Estimated by a model fitted to DFT

Compound  Space group  System  Theory  Result
alpha-quartz SiO2  P3221  Ga on O's site next to P on Si's site  estimated HSE06  binding energy (positive if they attract) (Fermi level at the conduction band's bottom) 1.18 eV
h-boron nitride  P6₃/mmc, no. 194  complex formed by an interstitial lithium atom and a selenium substitutional on nitrogen  ML-HSE06  binding energy (positive if they attract) (Se_N(0) + Li_i(+1) → Se_N–Li_i(+1)) 0.67 eV
monoclinic ZrO2  P21/c  Fe on Zr's site next to Sr on Zr's site  ML-HSE06  binding energy (positive if they attract) (Fe_Zr(-1) + Sr_Zr(-2) → Fe_Zr–Sr_Zr(-3)) -0.1 eV
4H-carborundum  P6₃mc, no. 186  complex formed by a nitrogen substitutional on carbon and a lithium substitutional on silicon  ML-HSE06  binding energy (positive if they attract) (between neutral defects) 4.24 eV
monoclinic gallium sesquioxide  -  complex formed by an interstitial vanadium atom and an interstitial manganese atom  estimated HSE06  binding energy (positive if they attract) (between neutral defects) 0.74 eV
wurtzite gallium mononitride  P6₃mc, no. 186  complex formed by a rhenium substitutional on gallium and an arsenic substitutional on nitrogen  estimated HSE06  binding energy (positive if they attract) (Fermi level at the valence band's top) -0.01 eV
monoclinic hafnium(IV) oxide  -  complex formed by an interstitial potassium atom and the hafnium vacancy  ML-estimated HSE06  binding energy (positive if they attract) (v_Hf(0) + K_i(+1) → v_Hf–K_i(+1)) 2.06 eV
theta-aluminum(III) oxide  -  complex formed by a tin substitutional on aluminum and a sulfur substitutional on oxygen  estimated HSE06  binding energy (positive if they attract) (S_O(+2) + Sn_Al(+1) → S_O–Sn_Al(+3)) -1.06 eV
wurtzite aluminium nitride  -  complex formed by an interstitial chlorine atom and a silicon substitutional on nitrogen  ML-predicted HSE06  binding energy (positive if they attract) (Si_N(-1) + Cl_i(-1) → Si_N–Cl_i(-2)) 0.11 eV
zinc-blende GaAs  F-43m  As on Ga's site next to Sc on Ga's site  ML-HSE06  binding energy (positive if they attract) (Fermi level at mid-gap) 0.05 eV
diamond cubic elemental silicon  -  complex formed by an interstitial lithium atom and arsenic on a lattice site  ML-predicted HSE06  binding energy (positive if they attract) (As_Si(+1) + Li_i(+1) + 2 e⁻ → As_Si–Li_i(0)) 0.04 eV
rutile tin(IV) oxide  -  complex formed by a nitrogen substitutional on oxygen and a carbon substitutional on tin  ML-estimated HSE06  binding energy (positive if they attract) (C_Sn(0) + N_O(-1) → C_Sn–N_O(-1)) 0.75 eV
hafnium zirconate  Pc, no. 7  complex formed by a titanium substitutional on zirconium and a barium substitutional on zirconium, alloy with ordered site occupancy  estimated HSE06  binding energy (positive if they attract) (Ba_Zr(-2) + Ti_Zr(-2) → Ba_Zr–Ti_Zr(-4)) -0.38 eV
indium gallium zinc oxide  P2/m, no. 10  complex formed by a tin substitutional on zinc and a calcium substitutional on zinc, alloy with ordered site occupancy  surrogate HSE06  binding energy (positive if they attract) (Ca_Zn(0) + Sn_Zn(+2) → Ca_Zn–Sn_Zn(+2)) 0.07 eV
bixbyite diindium trioxide  -  complex formed by an interstitial fluorine atom and the oxygen vacancy  ML-predicted HSE06  binding energy (positive if they attract) (v_O(+2) + F_i(0) → v_O–F_i(+2)) 0.67 eV
2H-tungsten(IV) selenide  -  complex formed by an interstitial oxygen atom and an aluminum substitutional on tungsten  ML-HSE06  binding energy (positive if they attract) (Al_W(0) + O_i(0) → Al_W–O_i(0)) 0.75 eV